Estimated by a model fitted to DFT

* HfO2 (space group P21/c), Ni migration by the interstitial mechanism, monoclinic, charge +3: ML-estimated r2SCAN migration barrier 3.56 eV
* wurtzite ZnO (space group P63mc), As on Zn's site next to a vacancy of O: ML-HSE06 complex binding energy (isolated defects minus complex) for As_{Zn}⁺ + V_{O}²⁺ -> (As_{Zn}-V_{O})³⁺ 0.16 eV